Estimated by a model fitted to DFT

compound, functional, remark, W_sep [J/m2]
Fm-3m Cs2GeF6 (111) deposited on Fm-3m Rb2Se (111), ML-predicted r2SCAN+rVV10, -, 0.2
P6_3/mmc AlTi4N3 (0001) deposited on Pnma YAlO3 (110), ML-predicted r2SCAN+rVV10, this method failed a lab check: work of separation, 2.31
P6_3/mmc C (0001) deposited on P6_3/mmc PtSb (10-11), ML-predicted r2SCAN+rVV10, -, 0.43
I4_1/amd Sn (101) deposited on C2/m NbAs2 (001), ML-predicted r2SCAN+rVV10, -, 2.05